According to ML-r2SCAN+rVV10 with HSE06 band edges, the I4$_{1}$/a CaWO$_{4}$ (001)/C2/m Gd$_{3}$BiO$_{3}$ (001) heterojunction (remark: 4f levels left out) has a valence offset (film less substrate) of -5.60 eV.

At the ML-r2SCAN+rVV10 with HSE06 band edges level, the R3m MoS$_{2}$ (0001)/R$\bar{3}$m RbLuS$_{2}$ (10$\bar{1}$4) heterojunction shows a valence offset (film less substrate) of -0.25 eV.

At the ML-r2SCAN+rVV10 with HSE06 band edges level, the I$\bar{4}$ Hg$_{2}$GeSe$_{4}$ (001)/F$\bar{4}$3m CdTe (110) heterojunction shows a valence offset (film less substrate) of -0.30 eV.

At the ML-r2SCAN+rVV10 with HSE06 band edges level, Fm-3m NaF(100) on R-3 ZnPtF6(01-12) shows a valence offset (film less substrate) of 1.15 eV.

At the ML-r2SCAN+rVV10 with HSE06 band edges level, Fd-3m C(110) on R-3c IrF3(10-14) shows a valence offset (film less substrate) of -0.68 eV.

According to ML-r2SCAN+rVV10 with HSE06 band edges, the P$\bar{4}$3m Cu$_{3}$VS$_{4}$ (100)/F$\bar{4}$3m BeSe (110) heterojunction has a valence offset (film less substrate) of 0.96 eV.

At the ML-r2SCAN+rVV10 with HSE06 band edges level, the I$\bar{4}$2d ZnGeAs$_{2}$ (110)/Pbam Bi$_{2}$Al$_{4}$O$_{9}$ (100) heterojunction shows a valence offset (film less substrate) of 2.39 eV.

At the ML-r2SCAN+rVV10 with HSE06 band edges level, P-31m InSiTe3(0001) on P42/nmc HfO2(100) shows a valence offset (film less substrate) of 1.45 eV.